Neural-network predictions for real and hypothetical materials (not first-principles results):

Task: estimate the ML-r2SCAN+rVV10 result for Ag2In2Te3S [C2] (at 300 K).
Answer: median lifetime (heat carriers) 17.7 ps

Task: estimate the ML-r2SCAN+rVV10 result for MgGa2Se2O2 [R-3m] (at 300 K).
Answer: median lifetime (heat carriers) 21.7 ps

Task: estimate the ML-r2SCAN+rVV10 result for BaSrCoS3 [#62] (calculated at 300 K).
Answer: median lifetime (heat carriers) 10.3 ps

Task: estimate the ML-r2SCAN+rVV10 result for Cs2NaBAs2 [#12] (calculated at 300 K).
Answer: median lifetime (heat carriers) 6.1 ps

Task: estimate the ML-DFT (r2SCAN) result for magnesium pyrovanadate (Mg2V2O7) [#2] (calculated at 300 K).
Answer: median lifetime (heat carriers) 2.34 ps

Task: estimate the ML-r2SCAN+U result for Ti3V16Zn4CdO40 [#11] (calculated at 300 K).
Answer: median lifetime (heat carriers) 8.2 ps

Task: estimate the ML-DFT (r2SCAN) result for K4Li5(BO3)3 [#62] (calculated at 300 K).
Answer: median lifetime (heat carriers) 2.03 ps

Task: estimate the ML-DFT (r2SCAN) result for Sr3Ca9Zr4F40 [#63] (calculated at 300 K).
Answer: median lifetime (heat carriers) 2.54 ps

Task: estimate the ML-r2SCAN+rVV10 result for MgCdZn2Be4Te8 [#81] (calculated at 300 K).
Answer: median lifetime (heat carriers) 73 ps

Task: estimate the ML-DFT (r2SCAN) result for HfSeO5 [#15] (calculated at 300 K).
Answer: median lifetime (heat carriers) 4.6 ps

Q: What does ML-DFT (r2SCAN) give for Ca2V2O7 [C2/m] (at 300 K)?
A: The median lifetime (heat carriers) is 3.79 ps.

Q: What does ML-r2SCAN+rVV10 give for AsIrBr6 [#12] (calculated at 300 K)?
A: The median lifetime (heat carriers) is 7.3 ps.

Task: estimate the ML-r2SCAN+U result for scandium oxyhydroxide (ScO(OH)) [#31] (calculated at 300 K).
Answer: median lifetime (heat carriers) 5.5 ps

Task: estimate the ML-DFT (r2SCAN) result for MgH8C8N6 [#1] (calculated at 300 K).
Answer: median lifetime (heat carriers) 4.01 ps

Q: What does ML-DFT (r2SCAN) give for BaPtSO6 [#15] (calculated at 300 K)?
A: The median lifetime (heat carriers) is 10.5 ps.

Q: What does ML-r2SCAN+U give for La2ZnCuO6 [#148] (calculated at 300 K)?
A: The median lifetime (heat carriers) is 1.26 ps.

Task: estimate the ML-r2SCAN+rVV10 result for Ba3GeS5 [I4/mcm] (at 300 K).
Answer: median lifetime (heat carriers) 4.3 ps

Task: estimate the ML-r2SCAN+U result for Ba2MnGaO5 [#46] (calculated at 300 K).
Answer: median lifetime (heat carriers) 9.1 ps

Q: What does ML-DFT (r2SCAN) give for Cu3Bi3O8 [#14] (calculated at 300 K)?
A: The median lifetime (heat carriers) is 17.4 ps.

Q: What does ML-DFT (r2SCAN) give for lithium metagermanate (Li2GeO3) [#15] (calculated at 300 K)?
A: The median lifetime (heat carriers) is 4.7 ps.

Q: What does ML-DFT (r2SCAN) give for BaTa3InCu2N8 [#14] (calculated at 300 K)?
A: The median lifetime (heat carriers) is 7.3 ps.

Q: What does ML-DFT (r2SCAN) give for La3BiTe6 [Cmc21] (at 300 K)?
A: The median lifetime (heat carriers) is 17.9 ps.

Q: What does ML-r2SCAN+U give for PbSrO(SbO3) [Pnma] (at 300 K)?
A: The median lifetime (heat carriers) is 11.6 ps.

Task: estimate the ML-DFT (r2SCAN) result for Zr3Al2GeH6O14 [#2] (calculated at 300 K).
Answer: median lifetime (heat carriers) 8.5 ps